Output of a DFT surrogate for known or invented materials.

We ran ML-DFT (r2SCAN) on non-crystalline Zr0.44Ge0.31Sr0.25Ox (remark: a learned potential made the glass) and found that its dielectric constant κ (static) is 14.5.

We ran ML-DFT (r2SCAN) on MnIr12RhSe2 (space group P-3, no. 147) and found that its intraband plasma frequency is 3.43 eV.

We ran ML-DFT (r2SCAN) on TbCuO2 (space group R-3m) (remark: 4f levels left out) and found that its predicted energy gap is 2.90 eV.

We ran ML-DFT (r2SCAN) on CaLa4ZnGa4Co3 (space group P-4m2, no. 115) and found that its shear modulus is 25.3 GPa.

When La7NdY8Se8O16 (space group P2_1/m, no. 11) is calculated with ML-DFT (r2SCAN), the electron effective mass m* is 1.02 m0.

We ran ML-DFT (r2SCAN) on the neutral O vacancy in SrAs2O6 (space group P-31m, no. 162) (O-rich growth conditions) and found that its energy of formation is 4.15 eV.

When corundum-structured Al2O3(01−12) with a Na(110) overlayer is calculated with ML-r²SCAN+rVV10 (remark: this method failed a lab check), the interface separation energy is 0.76 J/m^2.

We ran an ML model of a dielectric-dependent hybrid + spin-orbit coupling on the CaSnO3/SrSnO3 heterojunction, pseudomorphic on LaGaO3(001) (remark: this method failed a lab check) and found that its VBO (CaSnO3 relative to SrSnO3) is -0.04 eV.

When PtTeSe (space group F-43m, no. 216) is calculated with ML-hybrid DFT (HSE06), the predicted energy gap is 0.08 eV.

When 2L-MgCl2 (SG 164) is calculated with ML-r²SCAN+rVV10 (remark: this method failed a lab check), the separation energy per unit area is 0.168 J/m^2.

We ran ML-DFT (r2SCAN) on non-crystalline In–Si–S (27 at.% In, 24 at.% Si and 49 at.% S) (remark: a learned potential made the glass) and found that its dielectric constant κ (static) is 14.5.

We ran ML-DFT (r2SCAN) on a dilute solid solution of titanium in zirconium (Zr) (space group P6_3/mmc, no. 194) and found that its solution energy relative to the elemental solute is 0.26 eV.

When Mg12In3PdRh16 (011) (space group Pmmn, no. 59) is calculated with ML-DFT (r2SCAN), the workfunction is 4.06 eV.

When HfGdTc2 (space group Fm-3m, no. 225) is calculated with ML-DFT (r2SCAN), the shear modulus is 48.1 GPa.

We ran ML-r²SCAN+rVV10 on N-terminated Ta2N(11−21) with a Pd(001) overlayer (remark: this method failed a lab check) and found that its interface separation energy is 3.17 J/m^2.

When R-3m KBiS2(10-14) on P42/mnm GeO2(110) is calculated with ML-r²SCAN+rVV10 (remark: this method failed a lab check), the work of separation per unit area is 0.70 J/m^2.

When amorphous Hf61Al30Pb9 oxynitride with 22% N is calculated with ML-r²SCAN+rVV10 (remark: a learned potential made the glass), the formation energy is -2.98 eV per atom.

When SnTi4O4(AsO4)4 (space group P21/c) is calculated with ML-r²SCAN+U, the m_h is 7.1 m0.

When BeCuGeB2P2O12 (space group C2/m) is calculated with ML-hybrid DFT (HSE06), the ε_∞ is 2.84.

We ran ML-r²SCAN+rVV10 with HSE06 band edges on Fm-3m ErSb(100) on R3m MoS2(0001) (remark: this method failed a lab check; 4f levels left out) and found that its Schottky barrier Φ_n is 0.27 eV.

When tetragonal YB4(110) on hexagonal AgCoO2(0001) is calculated with ML-r²SCAN+rVV10 with HSE06 band edges (remark: this method failed a lab check), the Schottky barrier Φ_n is 1.20 eV.

We ran ML-DFT (r2SCAN) on SrZr(BO3)2 (01-12) (space group R-3, no. 148) and found that its E_surf is 0.81 J/m^2.

We ran ML-HSE06 + spin-orbit coupling on the Ge/Al0.8125Ga0.1875As0.875P0.125 heterojunction, pseudomorphic on Si(001) (remark: this method failed a lab check) and found that its CBO (Al0.8125Ga0.1875As0.875P0.125 relative to Ge) is -0.21 eV.

We ran ML-DFT (r2SCAN) on Pr5Ga3 (space group Cm, no. 8) (remark: 4f levels left out) and found that its predicted energy gap is 0.00 eV.